According to ML-DFT-HSE06, a Mg vacancy in tetragonal magnesium arsenide (MgAs2) (space group P43212, tetragonal) (remark: further charges may be stable) has a transition level above valence band (0/-1) of 0.61 eV.

According to ML-r2SCAN with HSE06 band edges, a Mn-on-Zr antisite defect in monoclinic zirconium manganese oxide (ZrMnO4) (space group P2/c, monoclinic) (remark: further charges may be stable) has a transition level above valence band (0/-1) of 2.03 eV.